Please note that all values here are machine-learned estimates of the indicated method's results, not actual calculations or measurements. Some random noise has been added.

ML-estimated HSE06 hybrid DFT predicts the full dissociation energy (cost of separating the cluster into a vacancy and individual dopants, all neutral) for the Se2V complex in diamond-cubic germanium (Fd-3m) to be about 4.1 eV.
Checked the ML-estimated HSE06 hybrid DFT binding energy (positive if they attract) (between neutral defects) for the N–Be complex (Nᵢ–Be_{Si}) in Si and got about 2.5 eV.
Property: E_bind for neutral pair from neutral constituents (> 0 is attractive); system: the nitrogen–nitrogen complex (N_Ge–N_i) in diamond-cubic Ge (Fd-3m, No. 227); ML-estimated HSE06 hybrid DFT value: 1.8 eV.
What does ML-estimated HSE06 hybrid DFT give for the interstitial trapping energy (energy before capture minus energy after, neutral charge states throughout) of a vacancy whose nearest neighbours include two As in diamond-cubic Ge (Fd3̄m, #227) after capturing the W_i defect? 2.7 eV.
System: a vacancy with three P and one Bi on neighbouring lattice sites in Si (remark: all defects neutral); functional: ML-estimated HSE06 hybrid DFT; overall binding energy: 7.5 eV.
Here the binding energy Eb (neutral defects, isolated defects minus complex) for a complex of phosphorus on the germanium site and sulfur on the germanium site in zinc blende Si₀.₅Ge₀.₅ (modeled as an ordered alloy) is given by ML-estimated HSE06 hybrid DFT as about 0.5 eV.
Evaluating the E$_{bind}$ (> 0 is attractive) for neutral defects for Br on Ge's site next to interstitial Pt in diamond-cubic Ge (Fd-3m) with ML-estimated HSE06 hybrid DFT gives 2.06 eV.
Using ML-estimated HSE06 hybrid DFT, we find that the total binding energy (energy released on assembling the neutral cluster from isolated neutral defects) for a vacant site bordered by two Mg and two S in substitutional positions in Si is 8.1 eV.
